Estimates, from a fitted model

For each compound: ML-estimated Debye θ [K]; ML-estimated polycrystalline bulk modulus [GPa]; ML-estimated volume per atom [Å³ per atom]
TmSi2Ru3 = 405 201 15.2
YN2 = 512 160 12.1
FeGaO2 = 482 168 11.0
Li2SiPd3 = 270 116 13.5
TbAl5Co = 517 97 17.3
cubic ZrAl12 (Fm-3m) = 450 82 17.3
EuBGe3 = 277 75 18.7
HfNbTe = 227 54 22